Sc3IrGa3Ni2 (space group P-62m) by ML-r2SCAN => Poisson ratio 0.338
Fe2CuAl3 (space group R-3m) by ML-r2SCAN => Poisson ratio 0.234